At the ML-r²SCAN level, GaAsSe (Pbam) shows a shear modulus G of 12 GPa.
According to ML-r2SCAN+rVV10, monolayer SnO on Al(110) has an unrelaxed work of separation W$_{sep}$ of 0.6 J/m².